## AlRhY [Pnma]
ML-DFT (r2SCAN) results
interband ε2 (0.5 eV): 61